* Al4ZnAs4Te in Cmc21, no. 36: ML-r2SCAN meta-GGA shear modulus 38.6 GPa
* VCuO4 in Pbcn, no. 60: ML-r²SCAN+U shear modulus 48.1 GPa
* PtIr2Hf2ScSb3 in P3m1, no. 156: ML-r2SCAN meta-GGA shear modulus 70 GPa
* Ga10Ta10C2N3 in P63/mmc, no. 194: ML-r²SCAN+rVV10 shear modulus 115 GPa
* Ti4Nb4ZnCu4Rh5 in I4/mmm: ML-r2SCAN meta-GGA shear modulus 57 GPa
* CrYLaN4 in P21/m, no. 11: ML-r2SCAN meta-GGA shear modulus 37.1 GPa
* YCd2Tc4Ge2Te in Cm: ML-r2SCAN meta-GGA shear modulus 44.0 GPa
* Zr2CaSb2 in I4/mmm, no. 139: ML-r²SCAN+rVV10 shear modulus 27.8 GPa
* NaYSn in Imm2: ML-r²SCAN+rVV10 shear modulus 27.6 GPa
* BaLaSn in I4/mmm: ML-r2SCAN meta-GGA shear modulus 18.0 GPa
* Sc3K5F14 in P4/mnc, no. 128: ML-r2SCAN meta-GGA shear modulus 20.5 GPa
* TlSb2O6 in P42/mnm: ML-r2SCAN meta-GGA shear modulus 68 GPa
* In2CH in R-3m, no. 166: ML-r2SCAN meta-GGA shear modulus 38.4 GPa
* MoNb15B16 in Cmm2, no. 35: ML-r2SCAN meta-GGA shear modulus 207 GPa
* ordered Sn0.5Ge0.5S2 in I-42m, no. 121: ML-r²SCAN+rVV10 shear modulus 14.1 GPa
* PtRhB2 in P-6m2, no. 187: ML-r2SCAN meta-GGA shear modulus 63 GPa